Surrogate-model predictions

Q: What does estimated r²SCAN+rVV10 give for the P4/mbm Nb₃Si₂(100)/I4₁/amd Sn(100) interface?
A: The work of separation is 2.44 J/m².

Q: What does estimated r²SCAN+rVV10 give for the Fd-3m YRh₂(100)/Fm-3m MgS(100) interface (remark: this method failed a lab check: work of separation)?
A: The work of separation is 1.43 J/m².